* Li18BSe6N3 (P-6m2): ML-DFT-r2SCAN predicted band-gap deformation potential dE_g/d ln V -1.54 eV
* CsMnF3 (Pnma): ML-DFT-r2SCAN predicted band-gap deformation potential dE_g/d ln V -2.12 eV
* Sb7 Y1 (P21/c): ML-DFT-r2SCAN predicted band-gap deformation potential dE_g/d ln V 2.03 eV
* B6 Ba6 Ca1 Hf1 O18 (R-3): ML-DFT-r2SCAN predicted band-gap deformation potential dE_g/d ln V -2.56 eV
* C3 K1 Mn1 N3 (P21/c): ML-DFT-r2SCAN predicted band-gap deformation potential dE_g/d ln V 2.93 eV
* Nb5 S16 Ta5 Tl2 (Cm): ML-DFT-r2SCAN predicted band-gap deformation potential dE_g/d ln V 0.62 eV
* Sn2TeS3 (Pm): ML-r2SCAN+rVV10 predicted band-gap deformation potential dE_g/d ln V 0.99 eV
* Ba2 Co1 Nb1 O8 Sr2 (C2/c): ML-r2SCAN+U predicted band-gap deformation potential dE_g/d ln V 0.34 eV
* Cu1 Na1 Se2 (Pnnm): ML-DFT-r2SCAN predicted band-gap deformation potential dE_g/d ln V 0.98 eV
* Hg2 I3 S1 (P21/c): ML-r2SCAN+rVV10 predicted band-gap deformation potential dE_g/d ln V 0.52 eV
* Ca1 F1 Mg1 Sb1 (P4/nmm): ML-DFT-r2SCAN predicted band-gap deformation potential dE_g/d ln V -0.05 eV
* TiO(SO4) (titanyl sulfate) (C2/c): ML-DFT-r2SCAN predicted band-gap deformation potential dE_g/d ln V -1.59 eV
* Ga1 O6 Sn1 Ta1 (P6322): ML-r2SCAN+rVV10 predicted band-gap deformation potential dE_g/d ln V -7.42 eV
* Ag1 K1 O4 Sc2 (P-3m1): ML-r2SCAN+rVV10 predicted band-gap deformation potential dE_g/d ln V -0.48 eV
* O28 Ta5 Y11 (C2/m): ML-DFT-r2SCAN predicted band-gap deformation potential dE_g/d ln V 0.83 eV
* Cl4 Ge2 O6 Sn3 (C2/c): ML-DFT-r2SCAN predicted band-gap deformation potential dE_g/d ln V 1.98 eV